Surrogate-model predictions

ML-hybrid DFT (HSE06) run on beta-Ga2O3, La–Li defect pair (La_Ga–Li_Ga) finished: binding energy Eb (positive = bound) for neutral defects = 1.09 eV
ML-hybrid DFT (HSE06) run on rutile GeO2, Co–Co defect pair (Co_i–Co_i) finished: binding energy Eb (positive = bound) for (Co_i-Co_i)^{4+} formed from Co_i^{2+} + Co_i^{2+} = -1.07 eV
ML-DFT (r2SCAN) run on wurtzite GaN (#186), vacancy-assisted diffusion of substitutional Br on N sites, charge state +3 finished: migration barrier = 3.96 eV
surrogate hybrid DFT (HSE06) run on beta-Si3N4 (#176), P–C defect pair (P_Si–C_i) finished: binding energy Eb (positive = bound) for Fermi energy at the valence band edge = -1.31 eV
ML-estimated hybrid DFT (HSE06) run on alpha-SnO (P4/nmm), Fe on Sn's site next to Fe on Sn's site (remark: shallow levels aren't counted) finished: (2+/+) double donor level above the valence band = 0.18 eV
surrogate hybrid DFT (HSE06) run on hexagonal La2O3 (P-3m1), F on O's site next to interstitial Cl finished: binding energy Eb (positive = bound) for (F_O-Cl_i)^{3+} formed from F_O^{+} + Cl_i^{2+} = -0.11 eV
surrogate hybrid DFT (HSE06) run on diamond-cubic C (#227), Sc hopping between interstitial positions, charge state +1 finished: migration barrier = 2.62 eV
ML-hybrid DFT (HSE06) run on ZB GaAs, Hf–Fe defect pair (Hf_Ga–Fe_i) (remark: shallow levels aren't counted) finished: (2+/+) double donor level above the valence band = 0.41 eV
surrogate DFT (r2SCAN) run on fcc Cu (#225), vacancy-assisted diffusion of substitutional F on Cu sites finished: migration barrier = 0.65 eV
ML-estimated hybrid DFT (HSE06) run on 4H-SiC, Ga–Li defect pair (Ga_C–Li_i) finished: binding energy Eb (positive = bound) for (Ga_C-Li_i)^{0} formed from Ga_C^{-} + Li_i^{+} = 1.01 eV
estimated hybrid DFT (HSE06) run on zinc-blende InP (F-43m), Ga on In's site next to a vacancy of In (remark: shallow levels aren't counted) finished: (0/-) acceptor level above the valence band = 0.6 eV
ML-predicted hybrid DFT (HSE06) run on cubic Sc2O3 (Ia-3), Ta on Sc's site next to interstitial Cu (remark: shallow levels aren't counted) finished: (+/0) donor level above the valence band = 4.92 eV
ML-predicted hybrid DFT (HSE06) run on zincblende ZnSe, F–S defect pair (F_Se–S_Se) finished: binding energy Eb (positive = bound) for Fermi energy at the conduction band edge = 0.22 eV
ML-predicted hybrid DFT (HSE06) run on HfO2 (Pca21), Li on Hf's site next to a vacancy of O finished: binding energy Eb (positive = bound) for Fermi energy at the conduction band edge = -0.54 eV
surrogate hybrid DFT (HSE06) run on monoclinic ZrO2 (#14), Be–F defect pair (Be_i–F_i) finished: binding energy Eb (positive = bound) for Fermi energy at mid-gap = 0.9 eV
ML-estimated hybrid DFT (HSE06) run on wurtzite ZnO, Hf–Re defect pair (Hf_Zn–Re_Zn) (remark: shallow levels aren't counted) finished: (5+/4+) transition level above the valence band = 0.53 eV
ML-estimated hybrid DFT (HSE06) run on corundum (Al2O3), Br–C defect pair (Br_O–C_i) (remark: shallow levels aren't counted) finished: (3+/2+) triple donor level above the valence band = 2.16 eV
ML-hybrid DFT (HSE06) run on diamond cubic Si (#227), Co–Fe defect pair (Co_i–Fe_i) finished: binding energy Eb (positive = bound) for (Co_i-Fe_i)^{2+} formed from Co_i^{+} + Fe_i^{+} = -0.18 eV
ML-predicted hybrid DFT (HSE06) run on HfZrO4 (Pc), In on Zr's site next to a vacancy of Zr, an ordered alloy finished: binding energy Eb (positive = bound) for (In_Zr-V_Zr)^{3-} formed from In_Zr^{-} + V_Zr^{2-} = 0.09 eV
estimated DFT (r2SCAN) run on zincblende ZnTe (#216), vacancy-assisted diffusion of substitutional Mn on Zn sites, charge state -2 finished: migration barrier = 1.27 eV
surrogate hybrid DFT (HSE06) run on diamond-cubic Ge, Pt–Te defect pair (Pt_Ge–Te_Ge) finished: binding energy Eb (positive = bound) for neutral defects = 1.85 eV
ML-estimated hybrid DFT (HSE06) run on 2H-MoS2 (#194), N–Y defect pair (N_S–Y_Mo) finished: binding energy Eb (positive = bound) for Fermi energy at mid-gap = 0.06 eV
ML-predicted DFT (r2SCAN) run on zincblende CdTe (#216), vacancy-assisted diffusion of substitutional Ti on Cd sites, charge state -2 finished: migration barrier = 1.5 eV
ML-predicted hybrid DFT (HSE06) run on cassiterite (SnO2), Ca–Zn defect pair (Ca_Sn–Zn_Sn) finished: binding energy Eb (positive = bound) for neutral defects = 1.55 eV